At the ML-r2SCAN+rVV10 shifted to the HSE06 gap level, Rb2MnHoS4 (space group Fddd) shows a refractive index extrapolated to infinite wavelength of 2.29. According to ML-r2SCAN+U shifted to the HSE06 gap, Fr3Cr(PO4)2 (space group C2/m) has a refractive index extrapolated to infinite wavelength of 1.74. According to ML-r2SCAN+U shifted to the HSE06 gap, Cu(WO4)2 (space group R3) has a refractive index extrapolated to infinite wavelength of 2.64. At the ML-r2SCAN shifted to the HSE06 gap level, Ba6ZnHg2H18Se12O6 (space group P21/c) shows a refractive index extrapolated to infinite wavelength of 2.16. According to ML-r2SCAN shifted to the HSE06 gap, CNTSe (space group I-4) has a refractive index extrapolated to infinite wavelength of 4.01. At the ML-r2SCAN+rVV10 shifted to the HSE06 gap level, K4RbGd3Br14 (space group P-3) shows a refractive index extrapolated to infinite wavelength of 1.72. At the ML-r2SCAN+U shifted to the HSE06 gap level, Sr2Nb3V4Sn3O22 (space group P1) shows a refractive index extrapolated to infinite wavelength of 2.34. At the ML-r2SCAN shifted to the HSE06 gap level, Mg2Zn14CdSi3Te23 (space group P21) shows a refractive index extrapolated to infinite wavelength of 2.75.